Estimates from a network trained on simulations

Cu₂PtSb₆ [#162] by ML-r2SCAN -> predicted band gap 0.00 eV
K₄Mg₃O₅ [#15] by ML-r2SCAN (remark: without LO-TO splitting) -> highest zone-center phonon frequency 652 cm⁻¹
K2PbCdF6 [P21/c] by ML-r2SCAN -> formation energy -2.71 eV per atom
Ba6RhN [C2/m] by ML-r2SCAN+rVV10 -> formation energy -0.29 eV per atom
Zr₂GeO₆ (101) surface [#58] by ML-r2SCAN -> surface energy 1.09 J/m²
β-Al₀.₂₅In₀.₅Ga₁.₂₅O₃/β-Ga₁.₂₅Al₀.₇₅O₃ heterostructure on β-Ga₂O₃(010) by an ML model of a dielectric-dependent hybrid + SOC (remark: this method failed a lab check) -> electron barrier from the first layer into the second 1.09 eV
MoIrSbO₆ [#102] by ML-r2SCAN, quasi-harmonic to first order -> mean linear thermal expansion at 300 K by r2SCAN 3.4 10⁻⁶/K
ScNiSi2 [Cmcm] by ML-r2SCAN -> resistivity at 300 K 18.7 μΩ cm
Fd-3m PrMg2(110) on F-43m TbNiSb(110) by ML-r2SCAN+rVV10 with HSE06 band edges (remark: this method failed a lab check; 4f levels left out) -> electron barrier 0.20 eV
Ba₆LiAl₅As₂O₂₀ [#173] by ML-PBEsol+U, on the structure from r2SCAN -> electronic permittivity 3.13
Ca₉Al₂Ga₄O₁₈ [#164] by ML-r2SCAN -> mean lattice thermal conductivity with one isotope of each element at 300 K by the Boltzmann equation in r2SCAN 3.7 W/(m K)
monolayer GeS on NiTe2 by ML-r2SCAN+rVV10 -> unrelaxed work of separation 0.36 J/m²
Rh, dilute solid solution of yttrium by ML-r2SCAN -> heat of solution from its element -1.12 eV
Ba₄B₂OAs₄ (010) surface [#64], from the bulk band edges by ML-HSE06 -> ionization potential 3.68 eV
CoSbO₄ [#109] by ML-r2SCAN+U -> formation energy -1.45 eV per atom
AlFe electrode on a-HfSiO₄ by ML-r2SCAN (remark: a learned potential made the glass; this method failed a lab check) -> effective work function 3.93 eV